These calculated values have been blurred a little, so none is exact

{"compound": "4H-SiC", "system": "single C vacancy as a nearest neighbour of O substituting for C", "method": "approximate HSE06", "+4/+2 level relative to the VBM [eV]": 0.04}